compound	method	remark	hole barrier from the first layer into the second [eV]
β-(AlxGa1−x)2O3 (x = 0.125)–β-Ga2O3 heterointerface on β-Al1.5In0.5O3(001)	an ML model of a dielectric-dependent hybrid+SOC	this method failed a lab check	0.00
KNbO3/PbZr0.25Ti0.75O3 on KTa0.5Nb0.5O3(001)	an ML model of a dielectric-dependent hybrid+SOC	this method failed a lab check	-0.86
LaScxLu1−xO3 (x = 0.25)–SrSnO3 heterointerface on CaZrO3(001)	an ML model of a dielectric-dependent hybrid+SOC	this method failed a lab check	1.18
LaAl0.75Y0.25O3/Ba0.5Ca0.5Sn0.75Ti0.25O3 on SrZr0.25Sn0.75O3(001)	an ML model of a dielectric-dependent hybrid+SOC	this method failed a lab check	0.48
β-Al0.75In0.5Ga0.75O3–β-Al0.25In0.5Ga1.25O3 heterointerface on β-Al0.75Ga1.25O3(010)	an ML model of a dielectric-dependent hybrid+SOC	this method failed a lab check	-0.09
β-In0.5Ga1.5O3/β-Al0.25In0.5Ga1.25O3 on β-Ga2O3(001)	an ML model of a dielectric-dependent hybrid+SOC	this method failed a lab check	-0.07
β-(AlxGa1−x)2O3 (x = 0.125)–β-Al2O3 heterointerface on β-Al0.25Ga1.75O3(010)	an ML model of a dielectric-dependent hybrid+SOC	this method failed a lab check	0.17
CaSnO3–SrZrxGe1−xO3 (x = 0.25) heterointerface on Ba0.5Pb0.5SnO3(001)	an ML model of a dielectric-dependent hybrid+SOC	this method failed a lab check	-0.77